Machine-learning estimates, not calculations

compound, space group, case, functional, remark, result
zinc blende SiGe, -, "Zr_Ge-K_i, ordered alloy", ML-predicted DFT-HSE06, -, pairing energy (energy cost of separating the pair) for Fermi level at the conduction band minimum 0.22 eV
aluminum nitride, -, Mg_Al-Mn_Al, estimated DFT-HSE06, shallow levels aren't counted, (+1/0) donor level below the conduction band 4.46 eV
α-quartz silica, -, "migration of the Pd interstitial, q = +2", ML-DFT-HSE06, -, migration barrier 0.52 eV
germanium, -, O_Ge-Sn_Ge, ML-estimated DFT-HSE06, shallow levels aren't counted, (+1/0) donor level below the conduction band 0.47 eV
Si3N4, P63/m, "Br migration by the vacancy mechanism, β-phase, on N's site, paired with a vacancy of N, charge +3", ML-estimated DFT-HSE06, -, migration barrier 4.77 eV
gallium antimonide, -, "migration of the Re interstitial, q = 0", ML-estimated DFT-r2SCAN, -, migration barrier 0.82 eV
fluorite-type cobalt disilicide, -, diffusion of Co-site Be via Co vacancies, ML-predicted DFT-r2SCAN, -, migration barrier 2.77 eV
α-SnO, P4/nmm, Y on Sn's site next to Zn on Sn's site, ML-predicted DFT-HSE06, shallow levels aren't counted, (+1/0) donor level below the conduction band 0.46 eV
silicon, -, Co_i-Co_i, surrogate DFT-HSE06, shallow levels aren't counted, (+2/+1) double donor level above the valence band 0.64 eV
zinc oxide, -, Be_Zn-Sn_Zn, ML-DFT-HSE06, shallow levels aren't counted, (+2/+1) double donor level above the valence band 2.31 eV
bixbyite indium oxide, -, "migration of the Mo interstitial, q = +2", surrogate DFT-r2SCAN, -, migration barrier 1.53 eV
zinc blende silicon carbide, -, H_i-Ni_i, ML-estimated DFT-HSE06, shallow levels aren't counted, (+1/-1) transition level above the valence band 1.86 eV
gallium nitride, -, "migration of the Nb interstitial, q = +1", surrogate DFT-HSE06, -, migration barrier 1.56 eV
2H-MoS2, P63/mmc, "Cu on Mo's site next to interstitial vanadium (V, which isn't a vacancy)", ML-estimated DFT-HSE06, -, pairing energy (energy cost of separating the pair) for (Cu_Mo-vanadium_i)^{-1} formed from Cu_Mo^{-2} + vanadium_i^{+1} 2.59 eV
HfO2, Pca21, interstitial Be next to interstitial N, surrogate DFT-HSE06, -, pairing energy (energy cost of separating the pair) for (Be_i-N_i)^{-1} formed from Be_i^{0} + N_i^{-1} 0.6 eV
zinc telluride, -, "diffusion of Zn-site La via Zn vacancies, q = -1", ML-estimated DFT-r2SCAN, -, migration barrier 1.63 eV